Machine-learning estimates, not calculations

surrogate DFT-r2SCAN run on rutile O2Ti (space group P4_2/mnm), Ni(i) migration, q=+3 finished: migration barrier = 0.78 eV